Predictions of a model fitted to DFT for real and hypothetical materials

Task: estimate the ML-r²SCAN result for Ti3V3Sb2 (space group Pmm2).
Answer: phonon-limited resistivity at 300 K 187 μΩ cm

Task: estimate the ML-PBEsol result for Ta5S (space group P4/nmm).
Answer: phonon-limited resistivity at 300 K 34.6 μΩ cm

Q: What does ML-PBEsol give for ZnSn6Ge8Au (space group I4/mmm)?
A: The phonon-limited resistivity at 300 K is 41.2 μΩ cm.

Q: What does ML-r²SCAN give for Ga2SiNi3Pd3 (space group P21)?
A: The phonon-limited resistivity at 300 K is 23.1 μΩ cm.

Task: estimate the ML-r²SCAN result for Hf5Al3 (space group P63/mcm).
Answer: phonon-limited resistivity at 300 K 108 μΩ cm

Q: What does ML-r²SCAN give for Yb(NH2)2 (space group I41/amd)?
A: The phonon-limited resistivity at 300 K is 35.8 μΩ cm.

Task: estimate the ML-PBEsol + spin-orbit coupling result for Mg4As3 (space group R-3m).
Answer: phonon-limited resistivity at 300 K 67 μΩ cm

Q: What does ML-r²SCAN give for Ti3BC (space group Cmcm)?
A: The phonon-limited resistivity at 300 K is 34.6 μΩ cm.

Task: estimate the ML-PBEsol + spin-orbit coupling result for Nb2Te3 (space group C2/m).
Answer: phonon-limited resistivity at 300 K 199 μΩ cm

Task: estimate the ML-r²SCAN result for Y2Tc3Si (space group Pmm2).
Answer: phonon-limited resistivity at 300 K 52 μΩ cm

Task: estimate the ML-PBEsol result for Nb3V8Sn (space group P3m1).
Answer: phonon-limited resistivity at 300 K 124 μΩ cm

Q: What does ML-r²SCAN give for Ta3AlBi5Sb (space group P2/m)?
A: The phonon-limited resistivity at 300 K is 66 μΩ cm.